Learned estimates of DFT results for possibly hypothetical materials.

two-layer LaSe3 slab by ML-r2SCAN+rVV10 (remark: this method failed a lab check) -> work of separation 0.343 J/m^2